Estimates from a network trained on simulations

NiSO4 [I41/a], (001) surface, from the bulk band edges by ML-r²SCAN => ionization potential 8.21 eV
Cs2Sc(WO4)2·6H2O(100) surface [No. 14], from the bulk band edges by ML-r2SCAN+U => ionization potential 5.01 eV
AlNb2F12(001) surface [No. 2], from the bulk band edges by ML-HSE06 => ionization potential 6.60 eV
Li2WTcO6(0001) surface [No. 146], from the bulk band edges by ML-r²SCAN => ionization potential 4.59 eV
Nb2Al2Cr2PbO13 [Cmcm], (010) surface, from the bulk band edges by ML-HSE06 => ionization potential 6.94 eV
AgInTe2 [I-42d], (102) surface, from the bulk band edges by ML-HSE06 => ionization potential 5.43 eV
TiRhSb(111) surface [No. 216], from the bulk band edges by ML-HSE06 => ionization potential 4.57 eV
K3YSi2O7(10-11) surface [No. 194], from the bulk band edges by ML-HSE06 => ionization potential 5.20 eV
Li2HfTe3(20-1) surface [No. 12], from the bulk band edges by ML-HSE06 => ionization potential 4.63 eV
NbO(AsO4) [No. 85], (001) surface plane, from the bulk band edges by ML-r²SCAN => ionization potential 9.64 eV
Ba2CdGe2O7 [P-421m], (101) surface, from the bulk band edges by ML-HSE06 => ionization potential 6.64 eV
BaCaCdSbAs(010) surface [No. 36], from the bulk band edges by ML-HSE06 => ionization potential 2.72 eV
ScGaO2(11-20) surface [No. 160], from the bulk band edges by ML-r²SCAN => ionization potential 3.99 eV
Ti3WN6(111) surface [No. 206], from the bulk band edges by ML-r²SCAN => ionization potential 5.75 eV
HgGa2Te4 (mercury gallium telluride) [No. 82], (211) surface plane, from the bulk band edges by ML-HSE06 => ionization potential 5.67 eV
SrYAgSe3(010) surface [No. 63], from the bulk band edges by ML-r2SCAN+rVV10 => ionization potential 3.44 eV
Sr4In6S13(130) surface [No. 45], from the bulk band edges by ML-HSE06 => ionization potential 5.87 eV
CuAuSe4(100) surface [No. 11], from the bulk band edges by ML-r²SCAN => ionization potential 4.92 eV
C11H10N4(100) surface [No. 2], from the bulk band edges by ML-r²SCAN => ionization potential 5.32 eV
La4YN5 [I4], (112) surface, from the bulk band edges by ML-HSE06 => ionization potential 2.95 eV
ordered Mg0.4Cd0.2Zn0.4S(010) surface [No. 36], from the bulk band edges by ML-r2SCAN+rVV10 => ionization potential 6.65 eV
Gd2TeSeO [Pm-3m], (111) surface, from the bulk band edges by ML-HSE06 => ionization potential 5.34 eV
Na2Li2B2O5(100) surface [No. 63], from the bulk band edges by ML-r²SCAN => ionization potential 5.53 eV
MnPtO4(010) surface [No. 14], from the bulk band edges by ML-HSE06 => ionization potential 8.06 eV